BaMg5Ag8Sb3 (space group Cmmm)
functional: ML-r2SCAN+rVV10
Fermi-level DOS including spin-orbit effects: 0.216 per eV per atom